Task: estimate the ML-RPBE result for the MgY₃La₃S₈ (011̄8) surface (space group R3̄m, No. 166).
Answer: adsorption energy of CH3 by RPBE 0.7 eV

Task: estimate the ML-r2SCAN result for the Bi₅Y₈As₃Te₂₄ (001) surface (space group Cm, No. 8).
Answer: adsorption energy of H by r2SCAN 0.4 eV

Q: What does an ML model of the study of adsorption in HSE06+D4 (starting from r2SCAN's structures) give for the BaHfB₂O₆ (101̄4) surface (space group R3̄, No. 148)?
A: The adsorption energy of OH by HSE06+D4 is 1.7 eV.

Q: What does an ML model of the study of adsorption in HSE06+D4 (starting from r2SCAN+rVV10's structures) give for the (100) surface of Sr2Ca6Mg4Se9S3 (space group P1)?
A: The adsorption energy of O by HSE06+D4 is 1.2 eV.

Task: estimate the ML-RPBE result for the Zn₂PdCu (010) surface (space group C2/m, No. 12).
Answer: adsorption energy of Cl by RPBE -0.8 eV

Task: estimate the ML model of the study of adsorption in HSE06 (starting from r2SCAN's structures) result for the CrAs (101) surface (space group Pnma, No. 62).
Answer: adsorption energy of H by HSE06 -0.4 eV

Task: estimate the ML-RPBE result for the VNb₇Gd₈O₃₂ (201̄) surface (space group C2, No. 5).
Answer: adsorption energy of OH by RPBE 1.6 eV

Task: estimate the ML-RPBE result for the AuLa₃N (010) surface (space group Ima2, No. 46).
Answer: adsorption energy of H by RPBE -0.7 eV

Task: estimate the ML-RPBE result for the AlLaSrO₄ (011) surface (space group P2₁2₁2₁, No. 19).
Answer: adsorption energy of H by RPBE 0.2 eV

Q: What does an ML model of the study of adsorption in HSE06+D4 (starting from r2SCAN's structures) give for the PtInSr (101) surface (space group Pnma, No. 62)?
A: The adsorption energy of S by HSE06+D4 is -2.1 eV.

Q: What does an ML model of the study of adsorption in HSE06 (starting from r2SCAN's structures) give for the Y₃N (112̄3) surface (space group R3̄c, No. 167)?
A: The adsorption energy of OH by HSE06 is -3.0 eV.

Task: estimate the ML-r2SCAN result for the Ga₉Ni₄Sc₁₁ (110) surface (space group Cmmm, No. 65).
Answer: adsorption energy of O by r2SCAN -3.1 eV